Approximate values from a learned model for materials that may not exist:

Compound, Symmetry, Case, Method, Remark, Ionisation energy [eV]
orthorhombic B2AsP(112) slab, "Pmc2_1, no. 26", -, ML-DFT-r2SCAN, -, 5.29
triclinic MoCa3N4(10-1) slab, "P-1, no. 2", -, ML-DFT-PBEsol, -, 3.12
γ'-MoBi2O6(110) slab, -, -, ML-DFT-r2SCAN, -, 6.33
rhombohedral Mg3YN3(0001) slab, "R-3, no. 148", -, ML-DFT-r2SCAN, -, 3.40
monoclinic Hf2ON2(100) slab, "P2_1/c, no. 14", -, ML-DFT-r2SCAN, -, 5.90
tetragonal InCd2NaS4(102) slab, "I-42m, no. 121", -, ML-DFT-r2SCAN, -, 5.93
orthorhombic CdCa2Br6(110) slab, "Cmce, no. 64", -, ML-DFT-r2SCAN, -, 7.25
triclinic IrSr2SiSe6(110) slab, "P-1, no. 2", -, ML-DFT-r2SCAN, -, 4.92
monoclinic Lu6Sr5O14(001) slab, "P2_1/c, no. 14", -, ML-DFT-r2SCAN, -, 4.32
monoclinic MoPrO4Cl(001) slab, "C2/m, no. 12", -, ML-DFT-r2SCAN, 4f levels left out, 8.46
trigonal Sb2O3(20-21) slab, "P321, no. 150", -, ML-r2SCAN+rVV10, -, 5.68
Ho2O2S, P63/mmc, (10-10) surface, ML-DFT-r2SCAN, 4f levels left out, 5.83
BeV2O6, P43212, (100) surface, ML-DFT-r2SCAN, -, 8.45
orthorhombic FeSeF7(110) slab, "Cmc2_1, no. 36", -, ML-r2SCAN+U+rVV10, -, 9.41
rhombohedral V3SiO6(0001) slab, "R-3, no. 148", -, ML-DFT-r2SCAN, -, 4.04
monoclinic C5H6N6(110) slab, "P2/c, no. 13", -, ML-DFT-r2SCAN, -, 6.37
K2GeF6, Fm-3m, (111) surface, ML-r2SCAN+rVV10, -, 8.63
tetragonal Al2OTe2(100) slab, "P42_12, no. 90", -, ML-r2SCAN+D4, -, 5.43
trigonal ScBaLiF6(11-23) slab, "P-31c, no. 163", -, ML-DFT-r2SCAN, -, 8.51
Pb2CdUO6, P21/c, (010) surface, ML-r2SCAN+rVV10, -, 5.80
Nd2SrO4, I4/mmm, (210) surface, ML-DFT-r2SCAN, 4f levels left out, 4.50
ZnSb2, P41212, (001) surface, ML-DFT-r2SCAN, -, 4.84
hexagonal Al3DyC3(10-10) slab, "P-6m2, no. 187", -, ML-DFT-r2SCAN, 4f levels left out, 3.84
tetragonal Ti2CaBa2O7(112) slab, "I4/mmm, no. 139", -, ML-DFT-r2SCAN, -, 4.84